Rough figures, taken from calculations and perturbed at random.

The approximate HSE06+SOC band offset VBM(Al0.8125Ga0.1875As0.125P0.875) − VBM(Al0.1875Ga0.8125P) for Al0.8125Ga0.1875As0.125P0.875/Al0.1875Ga0.8125P on GaP(001) is about -0.15 eV.
For reference, the approximate r2SCAN activation barrier for migration along the (1 0 0) plane (upper bound) for diffusion of interstitial N in orthorhombic yttrium trifluoride (YF3) (Pnma, No. 62, orthorhombic, triply negative) (remark: r2SCAN's barrier changed by +0.31 eV from the smaller supercell to the larger, so it may not be converged in the cell's size) is 2.12 eV.
Next is the N_O–F_O center in anatase titania (I41/amd, No. 141) (remark: F_O–N_O(+6) has rearranged away from the named sites; F_O–N_O(+6) may not be converged), where approximate HSE06 puts the transition level (6+/0) above E_v at about 2.3 eV.
The transition level (1-/3-) above E_v that approximate HSE06 assigns to C on O's site next to interstitial Cu in alpha-Al2O3 (R-3c) (remark: the host may rearrange around C_O–Cu_i(-3); a level of C_O–Cu_i may be missing) is about 8.29 eV.
With approximate HSE06, the metastable double donor level (2+/1+) above E_v for the Sn_Si–C_O center in alpha-quartz silicon dioxide (P3221, No. 154) (remark: C_O–Sn_Si(+2) may not be converged; the host may rearrange around C_O–Sn_Si(+2)) is about 3.9 eV.
According to approximate HSE06+SOC, the band offset CBM(GaN) − CBM(In0.125Al0.375Ga0.5N) for the In0.125Al0.375Ga0.5N/GaN interface, coherently strained to (10−10)-oriented GaN equals about 0.1 eV.
The approximate r2SCAN (Ansatz, on VASP's structure, k points: 4) functional places the Φ_Bn shift for Se substituting for Si in plane 1 (site 1, 4 Si neighbors) at the a-Pt0.50Si0.50/Si interface, sample 1 at -0.3 eV.
